At the ML-r2SCAN+rVV10 with HSE06 band edges level, a Ni2In3(0001) (P-3m1)/calcium fluoride (110) (Fm-3m) stack (remark: this method failed a lab check) shows a hole barrier of 5.94 eV.
According to ML-r2SCAN+rVV10 with HSE06 band edges, a tin(110) (I41/amd)/barium telluride (100) (Fm-3m) stack (remark: this method failed a lab check) has a hole barrier of 1.12 eV.
According to ML-r2SCAN+rVV10 with HSE06 band edges, a Co2FeAl(110) (Fm-3m)/BiGaO3(001) (Pcca) stack, coincidence cell 2 (remark: this method failed a lab check) has a hole barrier of 2.11 eV.
According to ML-r2SCAN+rVV10 with HSE06 band edges, a VNi3(112) (I4/mmm)/RbHoO2(10-14) (R-3m) stack (remark: this method failed a lab check; 4f levels left out) has a hole barrier of 3.67 eV.